YbNiCu4 (space group F-43m) / ML-DFT (r2SCAN) / predicted band gap with spin-orbit coupling 0.00 eV
TaMn3Pd12 (space group P4/nbm) / ML-DFT (r2SCAN) / predicted band gap with spin-orbit coupling 0.00 eV
Ca2GaVN4 (space group Cmc21) / ML-DFT (r2SCAN) / predicted band gap with spin-orbit coupling 2.27 eV
OsIrCuGa (space group Pmmm) / ML-DFT (r2SCAN) / predicted band gap with spin-orbit coupling 0.00 eV